Estimates, from a fitted model

Recall: the ML-estimated Poissons ratio of Ti3C2N is 0.19.